Surrogate-model predictions

formula & symmetry & case & theory & migration barrier [eV] \\
\hline
SiC & F$\bar{4}$3m, cubic & V$_{\mathrm{Si}}$-mediated In$_{\mathrm{Si}}$ diffusion, 3C, neutral charge state & estimated r²SCAN & 5.69 \\